Estimates, from a fitted model

Columns: ML-estimated highest Raman-active frequency [wavenumbers]; ML-estimated formation enthalpy [eV/atom]
YAl0.3Cr0.7O3 is 733 -3.3
Pb2SrSeO6 is 838 -1.6
CeV2Se2O13 is 1062 -1.9
VSb1.94W0.06NCl14 is 766 -0.76
Sr4HfSi3O12 is 1046 -3.5
Co2BiSbO6 (No. 146) is 685 -1.4
Na4ZnAs2 (No. 166) is 313 -0.52
Li3NbO8 is 873 -1.7
SiNb4S8 is 492 -1.2
K0.96Rb0.04NH2 is 3056 -0.33
Bi2Ta is 166 -0.03
NiH8C2S2N3.68O0.32Cl2 is 3453 -0.34
tristrontium diantimonide is 151 -1.1
CsAuN2 is 1499 0.03
Tl6CdHg9Se13 is 222 -0.31
GdInO is 403 -2.2
MgNI is 1256 -0.67
NaBrF4 (I4/mcm) is 559 -1.6
Cu3RhSe8 is 247 -0.26
CoAs2.63P0.37 is 382 -0.27
La3O4 is 407 -3.7
KGa(NH2)4 is 3320 -0.36
K3Si11 is 509 -0.08
YSbO4 is 762 -2.7